A fitted model's guesses for known or invented materials.

formula; symmetry; theory; result
cubic Mg3Bi2 (111) surface; Ia-3; ML-r2SCAN; ionization potential 4.39 eV
tetragonal PrNi4P2 (211) surface; P42/mnm; ML-RPBE; adsorption energy of CH3 by RPBE 0.63 eV